Approximate values from a learned model for real and hypothetical materials (not calculations)

The (101) surface of Cu2ZnBi2S5 (C2221) was studied in ML-r²SCAN, where its valence band maximum below the vacuum level equals 4.84 eV.
Within ML-r2SCAN+rVV10, the Sr5As2Se2 (130) surface (Cmcm) is found to have a valence band maximum below the vacuum level of 3.28 eV.
Within ML-r2SCAN+rVV10, the CaBe2As2 (110) surface (C2) is found to have a valence band maximum below the vacuum level of 4.31 eV.
the SnGe3O8 (101) surface (P-4m2) was studied in ML-r2SCAN+rVV10, where its valence band maximum below the vacuum level equals 8.01 eV.
the MgBeO2 (01-12) surface (R-3m) was studied in ML-r²SCAN, where its valence band maximum below the vacuum level equals 5.81 eV.
The (100) surface of Lu2Zn6Th2O6Se7 (P-4m2) was studied in ML-r²SCAN, where its valence band maximum below the vacuum level equals 5.08 eV.
the TiSClF (010) surface (Cmcm) was studied in ML-r2SCAN+rVV10, where its valence band maximum below the vacuum level equals 6.80 eV.
the AgMg2AlTe4 (102) surface (I-42m) was studied in ML-r2SCAN+rVV10, where its valence band maximum below the vacuum level equals 5.60 eV.
Within ML-r²SCAN, the NaRhHfO4 (001) surface (Imma) is found to have a valence band maximum below the vacuum level of 4.22 eV.
The (10-12) surface of Li3I2Br (P-3m1) was studied in ML-r²SCAN, where its valence band maximum below the vacuum level equals 6.32 eV.
Within ML-r²SCAN, the Ge4Se9 (100) surface (Pca21) is found to have a valence band maximum below the vacuum level of 5.79 eV.
Within ML-r2SCAN+U, the (010) surface of CaTiTePb6O15 (Pc) is found to have a valence band maximum below the vacuum level of 5.80 eV.